crystalline HfWC2 on amorphous ZrO2
functional: ML-r2SCAN
remark: a learned potential made the glass
unrelaxed work of separation: 2.20 J m⁻²

Zr₃Mg gate electrode on amorphous hafnium oxide
functional: ML-r2SCAN
remark: a learned potential made the glass
unrelaxed work of separation: 2.73 J m⁻²

Tc₃W gate electrode on amorphous hafnium oxide
functional: ML-r2SCAN
remark: a learned potential made the glass
unrelaxed work of separation: 2.64 J m⁻²

Pt₃Cu gate electrode on amorphous hafnium oxide, interfacial oxygen 2 nm⁻²
functional: ML-r2SCAN
remark: a learned potential made the glass
unrelaxed work of separation: 2.02 J m⁻²

N3Ta on amorphous Al2O3 with 7 O/nm² between them
functional: ML-r2SCAN
remark: a learned potential made the glass
unrelaxed work of separation: 2.94 J m⁻²

Re₃Pt gate electrode on amorphous zirconia
functional: ML-r2SCAN
remark: a learned potential made the glass
unrelaxed work of separation: 2.37 J m⁻²

crystalline iridium gate electrode on amorphous hafnium silicate
functional: ML-r2SCAN
remark: a learned potential made the glass
unrelaxed work of separation: 0.74 J m⁻²

largely disordered NiV on amorphous Al2O3 with 7 O/nm² between them
functional: ML-r2SCAN
remark: a learned potential made the glass
unrelaxed work of separation: 2.13 J m⁻²

crystalline Ti3HfN4 on amorphous Al2O3
functional: ML-r2SCAN
remark: a learned potential made the glass
unrelaxed work of separation: 1.37 J m⁻²

AlCa gate electrode on amorphous zirconia
functional: ML-r2SCAN
remark: a learned potential made the glass
unrelaxed work of separation: 2.67 J m⁻²

NiSi₃ gate electrode on amorphous alumina
functional: ML-r2SCAN
remark: a learned potential made the glass
unrelaxed work of separation: 1.53 J m⁻²

crystalline strontium gate electrode on amorphous alumina, interfacial oxygen 2 nm⁻²
functional: ML-r2SCAN
remark: a learned potential made the glass
unrelaxed work of separation: 2.68 J m⁻²

crystalline Nb₃YC₄ gate electrode on amorphous hafnium oxide, interfacial oxygen 4.5 nm⁻²
functional: ML-r2SCAN
remark: a learned potential made the glass
unrelaxed work of separation: 3.25 J m⁻²

Ti₃Cu gate electrode on amorphous silica
functional: ML-r2SCAN
remark: a learned potential made the glass
unrelaxed work of separation: 2.71 J m⁻²

Nb₃Mo gate electrode on amorphous hafnium silicate
functional: ML-r2SCAN
remark: a learned potential made the glass
unrelaxed work of separation: 2.03 J m⁻²

Ti₃Sn gate electrode on amorphous silica
functional: ML-r2SCAN
remark: a learned potential made the glass
unrelaxed work of separation: 0.99 J m⁻²

crystalline RuTa gate electrode on amorphous zirconia, interfacial oxygen 2 nm⁻²
functional: ML-r2SCAN
remark: a learned potential made the glass
unrelaxed work of separation: 3.68 J m⁻²

Ta₃Lu gate electrode on amorphous alumina, interfacial oxygen 7 nm⁻²
functional: ML-r2SCAN
remark: a learned potential made the glass
unrelaxed work of separation: 2.69 J m⁻²

PtTc gate electrode on amorphous alumina
functional: ML-r2SCAN
remark: a learned potential made the glass
unrelaxed work of separation: 1.71 J m⁻²

BaSr gate electrode on amorphous hafnium oxide
functional: ML-r2SCAN
remark: a learned potential made the glass
unrelaxed work of separation: 2.41 J m⁻²

Mo3Y on amorphous Al2O3
functional: ML-r2SCAN
remark: a learned potential made the glass
unrelaxed work of separation: 2.86 J m⁻²

crystalline YTi gate electrode on amorphous zirconia
functional: ML-r2SCAN
remark: a learned potential made the glass
unrelaxed work of separation: 4.81 J m⁻²

crystalline TaIr gate electrode on amorphous alumina
functional: ML-r2SCAN
remark: a learned potential made the glass
unrelaxed work of separation: 3.27 J m⁻²

crystalline Zr3Mo on amorphous HfO2 with 7 O/nm² between them
functional: ML-r2SCAN
remark: a learned potential made the glass
unrelaxed work of separation: 3.17 J m⁻²

PbRe gate electrode on amorphous zirconia, interfacial oxygen 7 nm⁻²
functional: ML-r2SCAN
remark: a learned potential made the glass
unrelaxed work of separation: 1.96 J m⁻²

Zn₃Ta gate electrode on amorphous silica
functional: ML-r2SCAN
remark: a learned potential made the glass
unrelaxed work of separation: 0.28 J m⁻²

largely disordered AuSb on amorphous Al2O3 with 7 O/nm² between them
functional: ML-r2SCAN
remark: a learned potential made the glass
unrelaxed work of separation: 2.30 J m⁻²

AuPt on amorphous HfSiO4
functional: ML-r2SCAN
remark: a learned potential made the glass
unrelaxed work of separation: 0.47 J m⁻²

TcRu gate electrode on amorphous zirconia, interfacial oxygen 4.5 nm⁻²
functional: ML-r2SCAN
remark: a learned potential made the glass
unrelaxed work of separation: 2.58 J m⁻²

crystalline Ru₃Zr gate electrode on amorphous hafnium oxide
functional: ML-r2SCAN
remark: a learned potential made the glass
unrelaxed work of separation: 3.27 J m⁻²

crystalline V₃Tc gate electrode on amorphous zirconia
functional: ML-r2SCAN
remark: a learned potential made the glass
unrelaxed work of separation: 3.61 J m⁻²

Cr₃Ti gate electrode on amorphous hafnium oxide
functional: ML-r2SCAN
remark: a learned potential made the glass
unrelaxed work of separation: 3.42 J m⁻²